Properties predicted by machine learning (not calculations).

Q: What does ML-r2SCAN on a learned potential's paths give for Al migration by the vacancy mechanism in Al in I41/amd (path: the easiest)?
A: The migration barrier is 0.54 eV.

Task: estimate the ML-r2SCAN+rVV10 result for glassy (HfO<sub>2</sub>)<sub>0.54</sub>(ZrO<sub>2</sub>)<sub>0.26</sub>(TiO<sub>2</sub>)<sub>0.2</sub> (remark: a learned potential made the glass).
Answer: dens. 7.42 g/cc

Task: estimate the ML-r2SCAN+rVV10 with HSE06 band edges result for Co(10-10)/monolayer h-BN (remark: this method failed a lab check).
Answer: n-SBH 2.43 eV

Q: What does ML-hybrid DFT (HSE06) give for a (012)-oriented orthorhombic Zn<sub>2</sub>SbAs surface in Pca2<sub>1</sub> (from the bulk band edges)?
A: The IP is 4.79 eV.

Q: What does ML-hybrid DFT (HSE06) give for S vacancy in Ag2Al2Te3S in C2 (remark: further charges may be stable)?
A: The (0/−) charge transition level above the VBM is 1.68 eV.

Q: What does ML-HSE06 + SOC give for ZnS/Hg<sub>0.4375</sub>Cd<sub>0.5625</sub>S (substrate: In<sub>0.25</sub>Al<sub>0.125</sub>Ga<sub>0.625</sub>As(110)) (remark: this method failed a lab check)?
A: The CBO (Hg<sub>0.4375</sub>Cd<sub>0.5625</sub>S − ZnS) is -1.03 eV.

Q: What does an ML model of a learned potential give for glassy Ga<sub>7</sub>Ge<sub>28</sub>Te<sub>50</sub>Se<sub>15</sub>?
A: The dens. is 5.11 g/cc.

Q: What does ML-r2SCAN+rVV10 give for monoclinic Bi<sub>3</sub>Ga in Pm?
A: The G is 12.1 GPa.

Q: What does ML-HSE06 + SOC give for GaAs/ZnSe<sub>0.375</sub>Te<sub>0.625</sub> (substrate: GaAs(110)) (remark: this method failed a lab check)?
A: The VBO (GaAs − ZnSe<sub>0.375</sub>Te<sub>0.625</sub>) is 0.01 eV.

Task: estimate the ML-HSE06 on a learned potential's paths result for Rh migration by the vacancy mechanism in RhScS2 in I-42d (charge: 1, path: the easiest).
Answer: migration barrier 0.94 eV

Task: estimate the ML-r2SCAN+rVV10 with HSE06 band edges result for a Zn(0001) coating on YAlO<sub>3</sub>(001) (orthorhombic perovskite type).
Answer: n-SBH 3.28 eV

Q: What does ML-r2SCAN+rVV10 with HSE06 band edges give for a substitutional Al impurity at the Zr site in rhombohedral ZrHf<sub>3</sub>S<sub>8</sub> in R-3m (under the most favorable growth conditions for the defect) (remark: further charges may be stable)?
A: The formation energy with the Fermi level at midgap is 0.96 eV.

Task: estimate the ML-r2SCAN+rVV10 with HSE06 band edges result for MgWO<sub>4</sub>(11-1) (P2/c)/CuGaS<sub>2</sub>(101) (I-42d).
Answer: VBO (MgWO<sub>4</sub> − CuGaS<sub>2</sub>) -3.27 eV

Task: estimate the ML-hybrid DFT (HSE06) result for a substitutional Dy impurity at the Ru site in cubic RuO<sub>4</sub> in I-43m (remark: further charges may be stable; 4f levels left out).
Answer: (0/−) charge transition level above the VBM 2.34 eV

Q: What does ML-r2SCAN+rVV10 give for glassy (SrO)<sub>0.71</sub>(ZrO<sub>2</sub>)<sub>0.29</sub> (remark: a learned potential made the glass)?
A: The Young modulus is 66 GPa.

Q: What does ML-hybrid DFT (HSE06) give for glassy La<sub>0.62</sub>Si<sub>0.38</sub>O<sub>1.048</sub>N<sub>0.428</sub> (remark: a learned potential made the glass)?
A: The estimated energy gap including band tails is 3.97 eV.

Task: estimate the ML-DFT (r2SCAN) result for a (011)-oriented orthorhombic Al<sub>4</sub>Ca<sub>2</sub>Sr<sub>3</sub>Ra<sub>6</sub>Se<sub>17</sub> surface in P222.
Answer: E<sub>surf</sub> 0.51 J/m2

Q: What does ML-r2SCAN+rVV10 with HSE06 band edges give for In<sub>2</sub>Si<sub>2</sub>O<sub>7</sub>(010) (C2/m) with a SrSn<sub>2</sub>As<sub>2</sub>(0001) (R-3m) overlayer (remark: this method failed a lab check)?
A: The n-SBH is 1.33 eV.

Task: estimate the ML-DFT (r2SCAN) result for tetragonal ZnP<sub>2</sub> in P4<sub>1</sub>2<sub>1</sub>2 (temperature: 300).
Answer: κ<sub>L</sub> (avg., isotopically pure, 300 K, r2SCAN-BTE) 20.0 W/m·K

Task: estimate the ML-DFT (r2SCAN) result for cubic Cu<sub>3</sub>B<sub>7</sub>O<sub>13</sub>I in F-43c.
Answer: electron effective mass 19.0 m0

Q: What does ML-r2SCAN+U give for tetragonal W<sub>8</sub>CdCu<sub>8</sub>Sr<sub>15</sub>O<sub>48</sub> in P-4m2?
A: The bulk modulus is 145 GPa.

Q: What does ML-DFT (r2SCAN) give for TaNi13Zr2Al4 in P4/m?
A: The estimated energy gap is 0.00 eV.

Task: estimate the ML-r2SCAN+rVV10 result for a dilute Si solute in Bi in C2/m.
Answer: solution energy referenced to the solute's elemental chemical potential 1.05 eV

Task: estimate the ML-r2SCAN+rVV10 result for glassy (In<sub>2</sub>O<sub>3</sub>)<sub>0.368</sub>(ZnO)<sub>0.472</sub>(WO<sub>3</sub>)<sub>0.139</sub>(Ga<sub>2</sub>O<sub>3</sub>)<sub>0.021</sub> (remark: a learned potential made the glass).
Answer: energy of formation ΔE<sub>f</sub> -1.80 eV per atom